Estimates, from a fitted model

Columns: ML-estimated room-temperature thermal conductivity [W/m·K]; ML-estimated volume per atom [Å³]; ML-estimated Debye temperature [K]
GaInLa2O6 3.70 13.07 428
Cr5Se6 2.07 18.95 242
cubic S<sub>2</sub>Ge<sub>0.7</sub>Si<sub>0.3</sub> (Fm-3m) 3.06 23.8 269
Na<sub>3</sub>VSe<sub>4</sub> 0.84 25.2 173
MgGeO2 5.8 13.58 445
Ti<sub>0.7049</sub>Sn<sub>0.3021</sub>S<sub>2</sub> 3.48 20.3 294
LiNdO<sub>2</sub> 2.47 12.90 416
CsYS<sub>2</sub> 2.26 28.8 268
Na<sub>2</sub>Cd<sub>3</sub>SnAs<sub>4</sub> 1.36 24.7 210
GeCr<sub>2</sub>S<sub>4</sub> 1.63 17.87 356
V<sub>0.99</sub>Ni<sub>0.01</sub>Bi<sub>3</sub>O<sub>7</sub> 1.11 14.98 265
MgNiP 15.7 14.14 429
MgMn<sub>1.5</sub>Ni<sub>0.5</sub>As<sub>2</sub> 3.01 17.55 286
Zr<sub>0.82</sub>Y<sub>0.18</sub>O<sub>1.926</sub> 2.06 11.97 550
NaInTe0.1S1.9 1.38 21.8 277
monoclinic chlorine pentafluoride (C2/c) 1.12 14.91 186
Ba<sub>0.6</sub>Ca<sub>0.4</sub>Ni<sub>2</sub>As<sub>2</sub> 14.6 18.72 245
CuCo<sub>0.78</sub>Sn<sub>1.22</sub>S<sub>4</sub> 1.53 18.89 307
ZrGeTe<sub>3</sub> 1.14 29.3 187
Pr<sub>2</sub>Hf<sub>2</sub>PbO<sub>8</sub> 1.44 14.45 377
Hf3Pt3Au4 8.4 17.34 225
KRbF2 2.12 20.6 273
NaP0.8As0.2Se2 1.05 25.3 187
Zn0.92Mg0.08O 15.3 12.07 432
Sr<sub>4</sub>LaB<sub>3</sub>O<sub>10</sub> 1.48 14.17 399
Ba<sub>2</sub>Te<sub>0.7</sub>S<sub>0.3</sub>Se 2.27 37.4 192
CeSb<sub>2</sub>PtAu 4.03 23.1 188
Ni0.2Cu0.8SO4 2.82 11.35 426
Sc<sub>6</sub>GaTe<sub>2</sub> 3.01 22.9 317
KBiTe2 0.78 36.3 166
Sm<sub>3</sub>Al<sub>5</sub>O<sub>12</sub> 8.3 11.13 638
Al<sub>0.62</sub>Ga<sub>0.38</sub>N 32.8 10.81 781